# Approximate values from a learned model (not simulated directly)

We ran ML-r2SCAN on Ge2MgRu2 (C2/m) and found that its modulus of hydrostatic compression is 147 GPa.
When La2Zn2Ga (C2/m) is calculated with ML-r2SCAN, the modulus of hydrostatic compression is 50 GPa.
When RhTiZnZr (P4mm) is calculated with ML-r2SCAN, the modulus of hydrostatic compression is 144 GPa.
We ran ML-r2SCAN on In2OsZr6 (P-62m) and found that its modulus of hydrostatic compression is 106 GPa.
When Nb3Ni5 (Ibam) is calculated with ML-r2SCAN, the modulus of hydrostatic compression is 218 GPa.
We ran ML-r2SCAN on La15Mg12Ag5Sn8 (R-3m) and found that its modulus of hydrostatic compression is 47 GPa.
We ran ML-r2SCAN on Co3Te2Se2 (C2/m) and found that its modulus of hydrostatic compression is 68 GPa.
When AsGe2Sc6 (Immm) is calculated with ML-r2SCAN, the modulus of hydrostatic compression is 83 GPa.
When Mn8SiTa3 (P3m1) is calculated with ML-r2SCAN, the modulus of hydrostatic compression is 119 GPa.
When As2F18SrXe3 (C2/m) is calculated with ML-r2SCAN+rVV10, the modulus of hydrostatic compression is 18 GPa.
When AgCrRb2Se4 (Fddd) is calculated with ML-r2SCAN+rVV10, the modulus of hydrostatic compression is 20 GPa.
We ran ML-r2SCAN on F7LaRa (Pa-3) and found that its modulus of hydrostatic compression is 55 GPa.
We ran ML-r2SCAN on Ba2S3Sr (P-3m1) and found that its modulus of hydrostatic compression is 48 GPa.
When As3S4Si3Te6 (F-43m) is calculated with ML-r2SCAN, the modulus of hydrostatic compression is 25 GPa.
We ran ML-r2SCAN on BaYAuSi3 (Fmmm) and found that its modulus of hydrostatic compression is 79 GPa.
When In2NaPSe2 (I-4m2) is calculated with ML-r2SCAN+rVV10, the modulus of hydrostatic compression is 38 GPa.
We ran ML-r2SCAN on Ti2Al2FeCuNiRh (P1) and found that its modulus of hydrostatic compression is 166 GPa.
We ran ML-r2SCAN on MnCo2Si3 (Cmmm) and found that its modulus of hydrostatic compression is 236 GPa.
When Br6Cs4Mn (R-3c) is calculated with ML-r2SCAN+U+rVV10, the modulus of hydrostatic compression is 15 GPa.
When Ag9Fe8Ga4MgSc2 (R3m) is calculated with ML-r2SCAN, the modulus of hydrostatic compression is 105 GPa.
When Au3RhGa2Ru3 (P-62m) is calculated with ML-r2SCAN, the modulus of hydrostatic compression is 188 GPa.
We ran ML-r2SCAN on CSe2V6 (C2/m) and found that its modulus of hydrostatic compression is 160 GPa.
When CrHfNiPt (F-43m) is calculated with ML-r2SCAN, the modulus of hydrostatic compression is 168 GPa.
We ran ML-r2SCAN on BaTe2O6 (P312) and found that its modulus of hydrostatic compression is 63 GPa.
We ran ML-r2SCAN on N2Rh3RuSc3Si6 (I-4m2) and found that its modulus of hydrostatic compression is 187 GPa.
We ran ML-r2SCAN on Ba3GaIn3 (C2/m) and found that its modulus of hydrostatic compression is 27 GPa.
We ran ML-r2SCAN on Nb2Rh (P42/mnm) and found that its modulus of hydrostatic compression is 223 GPa.
We ran ML-r2SCAN on In2RhSn (Cmcm) and found that its modulus of hydrostatic compression is 89 GPa.
When AgGa2La (Pnma) is calculated with ML-r2SCAN, the modulus of hydrostatic compression is 74 GPa.
We ran ML-r2SCAN+U on GaHgMo2O8 (P-3m1) and found that its modulus of hydrostatic compression is 41 GPa.
We ran ML-r2SCAN+U on CaAcFeMoO6 (Pc) and found that its modulus of hydrostatic compression is 175 GPa.
When TaRhIrFe (F-43m) is calculated with ML-r2SCAN, the modulus of hydrostatic compression is 255 GPa.